Properties predicted by machine learning for real and hypothetical materials

W2MoAl3 [R-3m] | ML-r2SCAN meta-GGA | highest magnetic moment on any atom 0.331 μ_B
Y2OsCo2 [Immm] | ML-r2SCAN meta-GGA | highest magnetic moment on any atom 1.41 μ_B
CuNiFeSe4 [Imma] | ML-r2SCAN+rVV10 | highest magnetic moment on any atom 2.70 μ_B
FeAsS4 [P3_121] | ML-r2SCAN+U | highest magnetic moment on any atom 3.51 μ_B
Mg4VO5 [C2/m] | ML-HSE06 hybrid DFT | highest magnetic moment on any atom 2.22 μ_B
SrSm2Gd3Hf9Ga3P9 [C2/m] | ML-r2SCAN meta-GGA (remark: 4f moments left out) | highest magnetic moment on any atom 7.2 μ_B
CaFe4O8 [R-3m] | ML-r2SCAN+U+rVV10 | highest magnetic moment on any atom 3.80 μ_B
Li4PuO5 [I4/m] | ML-HSE06 hybrid DFT | highest magnetic moment on any atom 1.95 μ_B
GdNiO2(O2) [P-1] | ML-r2SCAN meta-GGA | highest magnetic moment on any atom 7.0 μ_B
Co2HfSnO6 [Pmn2_1] | ML-r2SCAN+U+rVV10 | highest magnetic moment on any atom 2.56 μ_B
Nd3Mn2Co7 [R-3m] | ML-r2SCAN meta-GGA (remark: 4f moments left out) | highest magnetic moment on any atom 3.59 μ_B
MnPdAl [P1] | ML-r2SCAN meta-GGA | highest magnetic moment on any atom 3.9 μ_B
Nb6CoRu [Pm-3] | ML-r2SCAN+rVV10 | highest magnetic moment on any atom 1.50 μ_B
CuLa2Ni16 [R3m] | ML-r2SCAN meta-GGA | highest magnetic moment on any atom 0.67 μ_B
BaCaMn2Bi2H2 [P4mm] | ML-HSE06 hybrid DFT | highest magnetic moment on any atom 4.2 μ_B
RuGaO3 [C2/m] | ML-HSE06 hybrid DFT | highest magnetic moment on any atom 0.66 μ_B